Compound & Method & Remark & Work of separation [J/m²] \\
\hline
Sr(001) bonded to Ru-ended caesium chloride-structured RuSi(111) & ML-r²SCAN+rVV10 & this method failed a lab check & 2.1 \\
Os(0001) on Mg-ended KMgF3(001) (cubic perovskite structure) & ML-r²SCAN+rVV10 & this method failed a lab check & 0.6 \\
Sn(100) bonded to thortveitite-structured Y$_2$Si$_2$O$_7$(110) & ML-r²SCAN+rVV10 & this method failed a lab check & 0.5 \\
CuPd(110) bonded to Mn5Si3-structured Ti$_5$Si$_3$(10$\bar{1}$0) & ML-r²SCAN+rVV10 & this method failed a lab check & 4.0 \\
Pt$_3$Sn(111) bonded to C-ended antiperovskite-structured Ti$_3$AlC(111) & ML-r²SCAN+rVV10 & this method failed a lab check & 4.0 \\
Ru(0001) on WSi-ended W5Si3(110) (W5Si3 structure) & ML-r²SCAN+rVV10 & this method failed a lab check & 5.3 \\
W(110) bonded to orthorhombic perovskite-structured YAlO$_3$(100) & ML-r²SCAN+rVV10 & this method failed a lab check & 1.8 \\
Ni(111) on Co-ended CoSi(111) (FeSi structure) & ML-r²SCAN+rVV10 & this method failed a lab check & 3.9 \\